Within ML-r2SCAN+rVV10 shifted to the HSE06 gap, B10H16ClN (P21) is found to have a birefringence at 589 nm of 0.080. tetragonal MoO<sub>2</sub>(101)/SrBi<sub>2</sub>O<sub>4</sub>(100) was studied in ML-r2SCAN+rVV10 with HSE06 band edges (remark: this method failed a lab check), where its φ<sub>Bp</sub> equals 3.04 eV. PtNi<sub>2</sub>Cu<sub>8</sub>In<sub>4</sub>Sc<sub>3</sub> (#216) was studied in ML-r2SCAN, where its real part of the dielectric constant at a wavelength of 633 nm equals -4.9. the palladium neptunium oxide Pd<sub>3</sub>NpO<sub>6</sub> (#12) was studied in ML-r2SCAN, where its VB1–VB2 splitting in the spin channel of the VBM equals 0.140 eV. the barium lead sulfide Ba<sub>2</sub>PbS<sub>3</sub> (#62) was studied in ML-r2SCAN+rVV10 shifted to the HSE06 gap, where its direct absorption onset at α = 1 μm⁻¹ equals 2.81 eV. Within ML-r2SCAN, the lanthanum bismuth telluride La<sub>8</sub>Bi<sub>5</sub>Te (#82) is found to have a longitudinal sound velocity v<sub>L</sub> of 3.23 km/s. Within ML-r2SCAN, the barium vanadium oxide BaV<sub>2</sub>O<sub>6</sub> (#14) is found to have a Young's modulus E of 103 GPa. Al at the Zn position in Zn<sub>2</sub>TeSe (#122) was studied in ML-r2SCAN+rVV10 with HSE06 band edges (remark: further charges may be stable), where its E<sub>CBM</sub> - E(+/0) equals 0.01 eV. intermetallic Nb<sub>5</sub>Rh<sub>4</sub>In (#123) was studied in ML-r2SCAN, where its average interband dielectric loss factor ε″ over the 800–2500 nm band equals 39.5. P42/mnm NiF2(100) on R3m GeTe(11-20), fit 2 was studied in ML-r2SCAN+rVV10, where its smallest cross-interface atomic separation equals 2.49 Å. Within ML-r2SCAN, CaLiPS<sub>4</sub> (#142) (evaluated at temperature T = 300 K) is found to have an anharmonic phonon linewidth as a percentage of phonon frequency (weighted by heat capacity) of 3.98. Y2PdSi (Amm2) was studied in ML-r2SCAN, where its R at λ = 450 nm equals 45.2 %. CaMg14Sb (Amm2) was studied in ML-r2SCAN, where its absorptive part of the interband relative permittivity at 5 eV equals 1.16. Within ML-r2SCAN+rVV10 with HSE06 band edges, P21/m NbSe3(001) on Cc BiScO3(010) (remark: this method failed a lab check) is found to have a φ<sub>Bp</sub> of 2.55 eV. Within ML-r2SCAN, the bismuth gadolinium tantalum oxide BiGd<sub>2</sub>TaO<sub>7</sub> (#35) (evaluated at temperature T = 300 K) is found to have a median free path ℓ of the phonons that carry heat of 9.2 nm. Within ML-r2SCAN+rVV10, Te<sub>5</sub>S (#44) is found to have a figure of merit ρλ along the optimal transport axis of 11.3 ×10⁻¹⁶ Ω m².